Estimates for ideal, clean interfaces

{"formula": "SrSn (010)/Ti8C5 (0001)", "xc": "estimated r2SCAN+rVV10", "work of separation [J/m^2]": 1.72}
{"formula": "P21/m Pt6Si5(001) on C2/m NbSb2(10-1)", "xc": "estimated r2SCAN+rVV10", "work of separation [J/m^2]": 1.86}
{"formula": "Fd-3m PrPt2(110) on Fm-3m LaMg3(110)", "xc": "estimated r2SCAN+rVV10", "work of separation [J/m^2]": 2.93}
{"formula": "Fm-3m ScB12(111) on P63/mmc Mg(10-10)", "xc": "estimated r2SCAN+rVV10", "work of separation [J/m^2]": 3.95}
{"formula": "Ag (100)/Rb2PtCl6 (111)", "xc": "estimated r2SCAN+rVV10", "remark": "this method failed a lab check: work of separation", "work of separation [J/m^2]": 0.63}
{"formula": "P41212 Ti5Si4(100) on I4/mcm KN3(100)", "xc": "estimated r2SCAN+rVV10", "remark": "this method failed a lab check: work of separation", "work of separation [J/m^2]": 1.09}
{"formula": "PaIr3 (111)/TiAl (001)", "xc": "estimated r2SCAN+rVV10", "work of separation [J/m^2]": 5.02}
{"formula": "CoB (110)/SnO (001)", "xc": "estimated r2SCAN+rVV10", "remark": "this method failed a lab check: work of separation", "work of separation [J/m^2]": 1.82}
{"formula": "YCo5 (10-10)/CoPt (001)", "xc": "estimated r2SCAN+rVV10", "work of separation [J/m^2]": 4.23}
{"formula": "Ir (100)/Ru (10-10)", "xc": "estimated r2SCAN+rVV10", "work of separation [J/m^2]": 6.27}
{"formula": "t-ZrO2 (101)/Nb2O5 (001)", "xc": "estimated r2SCAN+rVV10", "work of separation [J/m^2]": 1.77}
{"formula": "Pbca ZnAs(010) on Pm-3m KMgF3(110)", "xc": "estimated r2SCAN+rVV10", "work of separation [J/m^2]": 0.39}
{"formula": "Hf (10-11)/Pt3Si (10-1)", "xc": "estimated r2SCAN+rVV10", "work of separation [J/m^2]": 4.87}
{"formula": "Fm-3m Cu(110) on I-43m Li3NbO4(110)", "xc": "estimated r2SCAN+rVV10", "remark": "this method failed a lab check: work of separation", "work of separation [J/m^2]": 0.9}
{"formula": "Cmcm ZrSi2(010) on C2/m TaSb2(10-1)", "xc": "estimated r2SCAN+rVV10", "work of separation [J/m^2]": 2.06}
{"formula": "Mg (0001)/Cu3Au (110)", "xc": "estimated r2SCAN+rVV10", "work of separation [J/m^2]": 2.34}
{"formula": "LaH2 (111)/CaAgP (0001)", "xc": "estimated r2SCAN+rVV10", "remark": "this method failed a lab check: work of separation", "work of separation [J/m^2]": 0.76}
{"formula": "Gd2BiO2 (001)/β-Co (111)", "xc": "estimated r2SCAN+rVV10", "work of separation [J/m^2]": 2.72}
{"formula": "cubic ZrO2 (111)/SrO (100)", "xc": "estimated r2SCAN+rVV10", "work of separation [J/m^2]": 0.5}
{"formula": "PtTe (0001)/CoSi (111)", "xc": "estimated r2SCAN+rVV10", "work of separation [J/m^2]": 1.79}
{"formula": "ZnGa2Te4 (001)/LaCuO2 (01-12)", "xc": "estimated r2SCAN+rVV10", "work of separation [J/m^2]": 0.91}
{"formula": "CaSe (100)/RuGe (100)", "xc": "estimated r2SCAN+rVV10", "work of separation [J/m^2]": 1.05}
{"formula": "HfGe2 (010)/IrP3 (100)", "xc": "estimated r2SCAN+rVV10", "remark": "this method failed a lab check: work of separation", "work of separation [J/m^2]": 2.55}
{"formula": "LaPb3 (100)/monoclinic BiVO4 (010)", "xc": "estimated r2SCAN+rVV10", "remark": "this method failed a lab check: work of separation", "work of separation [J/m^2]": 1.55}
{"formula": "Ti6O (0001)/Pd5B2 (201)", "xc": "estimated r2SCAN+rVV10", "work of separation [J/m^2]": 4.71}
{"formula": "interface between Pd (111) and Si-terminated 312 MAX-structured Ti3SiC2 (0001)", "xc": "estimated r2SCAN+rVV10", "remark": "this method has passed no lab check, and failed one on pairs that react", "work of separation [J/m^2]": 4.72}
{"formula": "KCuO2 (110)/cubic ZrO2 (111)", "xc": "estimated r2SCAN+rVV10", "work of separation [J/m^2]": 0.35}
{"formula": "Cu3NbS4 (110)/cubic LaAlO3 (110)", "xc": "estimated r2SCAN+rVV10", "work of separation [J/m^2]": 1.14}
{"formula": "Pt (110)/PbI2 (0001)", "xc": "estimated r2SCAN+rVV10", "remark": "this method failed a lab check: work of separation", "work of separation [J/m^2]": 0.85}
{"formula": "CuAl (11-2)/TmAu (110)", "xc": "estimated r2SCAN+rVV10", "work of separation [J/m^2]": 2.54}
{"formula": "SrHg (100)/YPd3 (110)", "xc": "estimated r2SCAN+rVV10", "work of separation [J/m^2]": 2.76}
{"formula": "interface between Zn (0001) and orthorhombic perovskite-structured CaTiO3 (100)", "xc": "estimated r2SCAN+rVV10", "remark": "this method failed a lab check: a work of adhesion's change between two substrates", "work of separation [J/m^2]": 0.63}